These calculated values have been blurred a little, so none is exact

Task: estimate the approximate HSE06 result for Sn on the Hf site paired with a Hf vacancy in the -4 charge state in HfO2 (polar orthorhombic) (remark: The r2SCAN search in the smaller supercell gave a path whose top lies 0.5 eV above this path's highest saddle in that same cell; The r2SCAN search in 96 sites also met a path whose top is at only about 2.2 eV).
Answer: activation energy for migration (along [0 0 1]) 2.73 eV

Task: estimate the approximate HSE06 result for the B_C substitutional defect and a single B atom replacing C on neighbouring sites in 4H-SiC.
Answer: ε(0/-1) above the valence band maximum 0.92 eV

Task: estimate the approximate HSE06 result for substitutional Zr on the Al site with C on the O sublattice as its nearest neighbour in α-Al2O3.
Answer: equilibrium binding energy at mid-gap 1.19 eV